a-Si–Al–Zr–O–N (23.1 at.% Si, 10.6 at.% Al, 2.9 at.% Zr, 53.8 at.% O and 9.5 at.% N)
functional: ML-r²SCAN+rVV10
remark: a learned potential made the glass
formation energy relative to the pure elements: -2.74 eV atom⁻¹

a-MgSbTe (atomic ratio Mg:Sb:Te = 16:59:25)
functional: ML-r²SCAN+rVV10
remark: a learned potential made the glass
formation energy relative to the pure elements: -0.15 eV atom⁻¹

a-NS (atomic ratio N:S = 39:61, density 2.550 g/cm³)
functional: ML-r²SCAN+rVV10
remark: a learned potential made the glass
formation energy relative to the pure elements: 0.15 eV atom⁻¹

a-Hf–Lu–O–N (28.8 at.% Hf, 8.6 at.% Lu, 47 at.% O and 15.7 at.% N)
functional: ML-r²SCAN+rVV10
remark: a learned potential made the glass
formation energy relative to the pure elements: -3.21 eV atom⁻¹

amorphous Ta80B11Co9
functional: ML-DFT-r2SCAN
remark: a learned potential made the glass
formation energy relative to the pure elements: 0.02 eV atom⁻¹

amorphous Hf80Lu20 oxynitride with 50% N
functional: ML-r²SCAN+rVV10
remark: a learned potential made the glass
formation energy relative to the pure elements: -2.71 eV atom⁻¹

a-W–La–O (22.2 at.% W, 4.5 at.% La and 73.3 at.% O)
functional: ML-r²SCAN+rVV10
remark: a learned potential made the glass
formation energy relative to the pure elements: -2.48 eV atom⁻¹

a-In–Al–Ge–O (18.8 at.% In, 16.5 at.% Al, 3.9 at.% Ge and 60.8 at.% O)
functional: ML-r²SCAN+rVV10
remark: a learned potential made the glass
formation energy relative to the pure elements: -2.36 eV atom⁻¹

amorphous Ta86Fe7Si7 oxide
functional: ML-r²SCAN+rVV10
remark: a learned potential made the glass
formation energy relative to the pure elements: -2.99 eV atom⁻¹

a-K–Hf–P–O (24.6 at.% K, 14.8 at.% Hf, 5.4 at.% P and 55.3 at.% O)
functional: ML-r²SCAN+rVV10
remark: a learned potential made the glass
formation energy relative to the pure elements: -2.91 eV atom⁻¹

amorphous Ag20Se50S30
functional: ML-r²SCAN+rVV10
remark: a learned potential made the glass
formation energy relative to the pure elements: 0.10 eV atom⁻¹

amorphous In30Te3S55Se12
functional: ML-r²SCAN+rVV10
remark: a learned potential made the glass
formation energy relative to the pure elements: -0.45 eV atom⁻¹